Machine-learning estimates, not calculations

With ML-predicted r²SCAN+rVV10, we obtain for Fm$\bar{3}$m LaBi (100)/Pnma LaBO$_{3}$ (101) (remark: this method failed a lab check: work of separation) a work of separation of 0.66 J m⁻².